Q: What does ML-DFT (r2SCAN) give for paired Te-on-Pt and Pt-on-Te antisites in PtInTe (space group R-3m) (charge: 0)?
A: The E_f (close antisite pair) is 2.25 eV.

Task: estimate the ML-r2SCAN+rVV10 result for Pt and S on each other's sites in PtS2 (space group Pbca) (charge: 0).
Answer: E_f (close antisite pair) 3.29 eV

Q: What does ML-DFT (r2SCAN) give for paired B-on-Co and Co-on-B antisites in PrCoB (space group P4/nmm) (charge: 0)?
A: The E_f (close antisite pair) is 2.96 eV.

Q: What does ML-DFT (r2SCAN) give for paired Mn-on-Sc and Sc-on-Mn antisites in LiMnSc4S8 (space group Cm) (charge: 0)?
A: The E_f (close antisite pair) is -0.33 eV.